These calculated values have been blurred a little, so none is exact

Q: What does approximate HSE06 give for a vacant O site as a nearest neighbour of a vacant O site in o-HfO2 (Pca21)?
A: The charge-conserving binding energy for v_O(0) + v_O(0) → v_O–v_O(0) is 0.33 eV.